Approximate values from a learned model for real and hypothetical materials (not first-principles results).

We ran ML-r²SCAN on SrHgCu2P2 (space group P-1) and found that its bulk elastic modulus is 63 GPa.

When Gd(F6H4O3N)(SeO4)·2H2O (space group P-1) is calculated with ML-r²SCAN+rVV10, the bulk elastic modulus is 22 GPa.

When Mg4Mn3FeSe4O4 (space group P-1) is calculated with ML-r²SCAN+U, the bulk elastic modulus is 94 GPa.

We ran ML-r²SCAN+rVV10 on SrAl2S2Se2 (space group Cccm) and found that its bulk elastic modulus is 40 GPa.

When RbLa2Te4 (space group R-3m) is calculated with ML-r²SCAN+rVV10, the bulk elastic modulus is 24 GPa.

When Mn3O4 (space group I41/amd) is calculated with ML-r²SCAN+U, the bulk elastic modulus is 140 GPa.

When Hg2Bi12Mo3W3 (space group P-1) is calculated with ML-r²SCAN+rVV10, the bulk elastic modulus is 45 GPa.

When Rb2GdYSe4 (space group R-3m) is calculated with ML-r²SCAN, the bulk elastic modulus is 39 GPa.

We ran ML-r²SCAN+rVV10 on CsLa4InTe4 (space group P2/m) and found that its bulk elastic modulus is 38 GPa.

When CoCu (space group P63/mmc) is calculated with ML-r²SCAN, the bulk elastic modulus is 184 GPa.

When InBiS3 (space group P1) is calculated with ML-r²SCAN+rVV10, the bulk elastic modulus is 36 GPa.

We ran ML-r²SCAN on LaPdSb3 (space group Pbcm) and found that its bulk elastic modulus is 72 GPa.